Crystal & Theory & Remark & Result \\
\hline
interface of Ga0.1875Al0.8125P with GaAs, pseudomorphic on AlAs(110) & ML-HSE06 + SOC & this method failed a lab check & ΔE_v (Al0.8125Ga0.1875P relative to GaAs) -0.81 eV \\
Al0.25Ga0.75N/Mg0.125Cd0.0625Zn0.8125O on In0.3125Al0.6875N(10−10) & ML-HSE06 + SOC & this method failed a lab check & ΔE_v (Al0.25Ga0.75N relative to Mg0.125Cd0.0625Zn0.8125O) -0.07 eV \\
interface of Ga0.0625Al0.9375N with Ga0.6875In0.3125N, pseudomorphic on ZnO(0001) & ML-HSE06 + SOC & this method failed a lab check & ΔE_v (Al0.9375Ga0.0625N relative to In0.3125Ga0.6875N) -0.70 eV \\
Si0.0625Ge0.9375/Si0.625Ge0.375 on Ge(110) & ML-HSE06 + SOC & this method failed a lab check & ΔE_v (Si0.0625Ge0.9375 relative to Si0.625Ge0.375) 0.33 eV \\
Al0.25Ga0.75Sb/In0.6875Ga0.3125As0.5P0.5 on InP(001) & ML-HSE06 + SOC & this method failed a lab check & ΔE_v (Al0.25Ga0.75Sb relative to In0.6875Ga0.3125As0.5P0.5) 0.92 eV \\
interface of GaSb0.875As0.125 with Ga0.125In0.875As, pseudomorphic on InAs0.5625Sb0.4375(110) & ML-HSE06 + SOC & this method failed a lab check & ΔE_v (GaAs0.125Sb0.875 relative to In0.875Ga0.125As) 0.47 eV \\
interface of GaSb0.375P0.625 with ZnTe0.9375Se0.0625, pseudomorphic on Zn0.0625Cd0.9375S(110) & ML-HSE06 + SOC & this method failed a lab check & ΔE_v (GaP0.625Sb0.375 relative to ZnSe0.0625Te0.9375) 0.22 eV \\
interface of GaSb with In0.0625Al0.8125Ga0.125As, pseudomorphic on GaAs(001) & ML-HSE06 + SOC & this method failed a lab check & ΔE_v (GaSb relative to In0.0625Al0.8125Ga0.125As) 1.60 eV \\